{"compound": "orthorhombic AlGa2Ag2B3O10", "space_group": "Cmmm", "method": "ML-r2SCAN", "average electron effective mass [m_0]": 0.49}
{"compound": "orthorhombic gallium borate (GaBO3)", "space_group": "Pnma", "method": "ML-r2SCAN", "average electron effective mass [m_0]": 0.48}
{"compound": "triclinic ZnTi2MoO8", "space_group": "P-1", "method": "ML-r2SCAN", "average electron effective mass [m_0]": 3.0}
{"compound": "monoclinic Na2PO2N", "space_group": "Cc", "method": "ML-r2SCAN", "average electron effective mass [m_0]": 0.50}
{"compound": "orthorhombic caesium chromate (Cs2CrO4)", "space_group": "Pnma", "method": "ML-r2SCAN", "average electron effective mass [m_0]": 9.5}
{"compound": "Cs4Na6AlHg7F27", "space_group": "P-3", "method": "ML-r2SCAN", "average electron effective mass [m_0]": 0.68}
{"compound": "tetragonal K2NbO3F", "space_group": "I4mm", "method": "ML-r²SCAN+rVV10", "average electron effective mass [m_0]": 0.54}
{"compound": "C8H16Cl3N4O2Sb", "space_group": "P-1", "method": "ML-r²SCAN+rVV10", "average electron effective mass [m_0]": 6.4}